Machine-learning estimates for materials that may not exist (not first-principles results)

monoclinic Ir3Dy2Si5 in C2/c, monoclinic / ML-r²SCAN / resistivity times mean free path along worst axis 50 ×10⁻¹⁶ Ω m²